Machine-learning estimates, not calculations

crystal  space group  case  functional  result
hexagonal GaN  -  extra, interstitial C atom beside W on the Ga site  ML-predicted HSE06  binding energy for all-neutral constituents 2.03 eV
α-quartz SiO2  -  B on Si's site next to Zn on Si's site  ML-estimated HSE06  association energy for B_Si(0) + Zn_Si(0) → B_Si–Zn_Si(0) 1.55 eV
o-HfO2  Pca21  Na_Hf-Y_Hf pair  ML-estimated HSE06  complex binding energy, Na_Hf(+1) + Y_Hf(0) → Na_Hf–Y_Hf(+1) 0.66 eV
α-Al2O3  -  N replacing an O atom next to Sb at an Al site  ML-predicted HSE06  binding energy (positive if they attract) (N_O(0) + Sb_Al(+2) → N_O–Sb_Al(+2)) 0.43 eV
2H-MoS2  -  Cu atom at an interstitial site beside a Ni_Mo substitution  ML-HSE06  binding energy of the pair in charge state -1 1.3 eV
alpha-CaF2  -  first-neighbour pair formed by one O atom in place of a host F atom and Mg substituting for Ca  surrogate HSE06  pair binding energy at total charge +1 0.46 eV
α-SnO  -  O at an interstitial site as a nearest neighbour of the Be interstitial  ML-estimated HSE06  E_B (neutral) 1.83 eV
3C-SiC  -  K on the Si sublattice with substitutional S on the Si site as its nearest neighbour  surrogate HSE06  binding energy (positive if they attract) (between neutral defects) 3.86 eV
zinc-blende AlAs  -  hafnium substituting for aluminum paired with an extra, interstitial nitrogen atom  ML-predicted HSE06  pair binding energy for a Fermi level at the conduction band's bottom 0.85 eV
wurtzite ZnO  -  extra, interstitial sodium atom beside indium substituting for zinc  ML-HSE06  energy gain upon In_Zn(+1) + Na_i(+1) → In_Zn–Na_i(+2) -0.48 eV
silicon  -  nearest-neighbour pair of Cu at an interstitial site and S at a site normally held by Si  estimated HSE06  charge-neutral pair binding energy 1.14 eV
zinc-blende GaP  -  Y on Ga's site next to a vacancy of P  ML-estimated HSE06  binding energy (positive if they attract) (Y_Ga(0) + v_P(-2) → Y_Ga–v_P(-2)) 1.13 eV